Cs2LiMoF6 (space group Fm-3m)
functional: ML-r2SCAN+U
mh*: 15.0 m0

NaPt(SO₄)₂ (space group C2/m)
functional: ML-DFT (r2SCAN)
mh*: 5.7 m0

KTl₂OsBr₈ (space group I4̄m2)
functional: ML-r2SCAN+rVV10
mh*: 1.90 m0

RbLuMnSe3 (space group Cmcm)
functional: ML-r2SCAN+rVV10
mh*: 2.23 m0

RbBiCl₁₄ (space group P1)
functional: ML-r2SCAN+rVV10
mh*: 9.1 m0

CaCdTe₂ (space group I4̄2d)
functional: ML-DFT (r2SCAN)
mh*: 1.38 m0

Al₂Te₂S (space group Cc)
functional: ML-r2SCAN+rVV10
mh*: 1.05 m0

SrCaH₄O₄ (space group I4/mmm)
functional: ML-DFT (r2SCAN)
mh*: 2.63 m0

CsZn₂InTe₄ (space group P1̄)
functional: ML-r2SCAN+rVV10
mh*: 0.73 m0

K₄MgCa₃Cl₁₂ (space group Im3̄m)
functional: ML-r2SCAN+rVV10
mh*: 2.65 m0

Ga11AlO18 (space group Cm)
functional: ML-DFT (r2SCAN)
mh*: 6.1 m0

C₂₆H₂₈N₆ (space group P1̄)
functional: ML-r2SCAN+rVV10
mh*: 8.1 m0

Rb5AuI4 (space group I4/mmm)
functional: ML-r2SCAN+rVV10
mh*: 1.59 m0

La3Fe2CrO9 (space group I212121)
functional: ML-r2SCAN+U
mh*: 3.01 m0

MoTe15O48 (space group R-3)
functional: ML-DFT (r2SCAN)
mh*: 5.9 m0

Cd₃In₂S₆ (space group Fm3̄)
functional: ML-r2SCAN+rVV10
mh*: 1.23 m0

CaMgSe2 (space group P4/nmm)
functional: ML-r2SCAN+rVV10
mh*: 0.83 m0

Ba₃Ti₃O₆(BO₃)₂ (space group P31m)
functional: ML-DFT (r2SCAN)
mh*: 5.0 m0

B₁₀H₁₃Cl₃S₂Se (space group P1̄)
functional: ML-r2SCAN+rVV10
mh*: 7.9 m0

Li₃Ir(NO₂)₆ (space group R3̄m)
functional: ML-DFT (r2SCAN)
mh*: 3.15 m0

Sc₂₄Re₃GeO₄₈ (space group R3̄)
functional: ML-DFT (r2SCAN)
mh*: 21.0 m0

SbAs₂Au₃F₁₈ (space group P3̄)
functional: ML-DFT (r2SCAN)
mh*: 10.1 m0

Na₂Si₂O₅(OH)₂·H₂O (space group Fdd2)
functional: ML-DFT (r2SCAN)
mh*: 14.6 m0

Ag2PtBr6 (space group R-3)
functional: ML-r2SCAN+rVV10
mh*: 2.77 m0

BTaO₄ (space group Cmc2₁)
functional: ML-DFT (r2SCAN)
mh*: 2.25 m0

Rb₂SnIBrCl₂ (space group I4mm)
functional: ML-r2SCAN+rVV10
mh*: 0.238 m0

Tl₃Cd₂SnF₉ (space group P3̄m1)
functional: ML-DFT (r2SCAN)
mh*: 2.54 m0

MgSiSeO₆ (space group P312)
functional: ML-DFT (r2SCAN)
mh*: 4.8 m0

CaAlN₂ (space group P1̄)
functional: ML-DFT (r2SCAN)
mh*: 1.63 m0

La₃PaAs₂N₈ (space group P3̄m1)
functional: ML-DFT (r2SCAN)
mh*: 1.28 m0

CsAgCdTe2 (space group I-4m2)
functional: ML-r2SCAN+rVV10
mh*: 0.66 m0

TlPbI₂Br (space group Cmcm)
functional: ML-r2SCAN+rVV10
mh*: 0.78 m0